compound  symmetry  system  functional  remark  result
KTi₂N₃  C222₁  -  ML-DD-r2SCANH  -  estimated band gap E_g 2.22 eV
Bi3Co on amorphous SiO2  -  -  ML-r2SCAN  a learned potential made the glass; this method failed a lab check  effective work function of the metal on the dielectric 4.03 eV
ScIr on AlAs(110)  -  -  ML-r2SCAN  -  interface energy E_int 0.71 J m-2
Y₂GeSi₃  Pmmn  (0 1 0)-oriented surface  ML-r2SCAN  -  vacuum work function 4.32 eV
Mn₈Cr₇As₁₄P₄  Pmc2₁  -  ML-r2SCAN  without LO-TO splitting  highest phonon wavenumber at q = 0 (without LO–TO splitting) 351 1/cm
bilayer TiVSe4  -  -  ML-r2SCAN+rVV10  this method failed a lab check  separation energy per unit area 0.349 J m-2
Sb5Te8As5O2  P-31m  -  ML-r2SCAN  -  ω_p 0.93 eV
Hf7MgZr7Zn11Pd8  P4mm  -  ML-r2SCAN  -  ω_p 2.83 eV
amorphous P₁₈C₇₂H₁₀ (2.452 g/cm3)  -  -  ML-r2SCAN+rVV10  a learned potential made the glass  formation energy E_f 0.44 eV atom⁻¹
Mn2Au2BN  P-3m1  (0001) surface  ML-r2SCAN  -  DFT-r2SCAN adsorption energy of atomic hydrogen 0.22 eV
double-layer TaMoTe₅  -  -  ML-r2SCAN+rVV10  this method failed a lab check  separation energy per unit area 0.369 J m-2
Np₃CuGeS₇  P6₃  Np_{Cu}, in the growth regime where the defect forms most readily  ML-r2SCAN with HSE06 band edges  further charges may be stable  E_form (E_F at midgap) 2.02 eV
junction between ZnTe₀.₇₅Se₀.₂₅ and GaSb₀.₅P₀.₅ grown on InP(001)  -  -  ML-HSE06 + SOC  this method failed a lab check  conduction band lineup (GaP₀.₅Sb₀.₅ measured from ZnSe₀.₂₅Te₀.₇₅) -0.33 eV
Mg₃Ta₄O₁₂F₂  R3̄m  -  ML-r2SCAN, quasi-harmonic to first order  -  r²SCAN orientation-averaged coefficient of linear thermal expansion at 300 K 6.4 ppm/°C
Cl impurity in Au at T = 500 K  -  -  ML-r2SCAN  -  grain boundary segregation free energy -0.55 eV
Zn₆La₃Ga₂TiV₆O₂₇  P3̄1m  -  ML-r2SCAN  -  formation energy from the elements -2.56 eV atom⁻¹
Ag₃VS₄  Pnma  Sb_{V}, in the growth regime where the defect forms most readily  ML-r2SCAN with HSE06 band edges  further charges may be stable  E_form (E_F at midgap) 0.57 eV
I4/mmm TiGa3(001) on P3121 GeO2(10-11)  -  -  ML-r2SCAN+rVV10  this method failed a lab check  work of separation per unit area 2.06 J m-2
magnesium diselenite (MgSe₂O₅)  Pbcn  N_{O}, in the growth regime where the defect forms most readily  ML-r2SCAN with HSE06 band edges  further charges may be stable  E_form (E_F at midgap) 3.02 eV
junction between β-Al₁.₅In₀.₂₅Ga₀.₂₅O₃ and β-Ga₁.₂₅Al₀.₇₅O₃ grown on β-Al₀.₅In₀.₂₅Ga₁.₂₅O₃(001)  -  -  an ML model of a dielectric-dependent hybrid + SOC  this method failed a lab check  valence band lineup (β-Al₁.₅In₀.₂₅Ga₀.₂₅O₃ measured from β-Al₀.₇₅Ga₁.₂₅O₃) -0.24 eV
Ca(100) on GaAs(100)  -  -  ML-r2SCAN+rVV10 with HSE06 band edges  this method failed a lab check  Schottky barrier to the conduction band 0.52 eV
Ru(0001) on SrWO₄(001), lattice match 2  -  -  ML-r2SCAN+rVV10 with HSE06 band edges  this method failed a lab check  Schottky barrier to the conduction band 1.54 eV
LaZn₂Ga₂  I4/mmm  -  ML-r2SCAN  -  ω_p 5.15 eV
AgScV₂O₇  P2₁/c  -  ML-HSE06  -  estimated band gap E_g 3.55 eV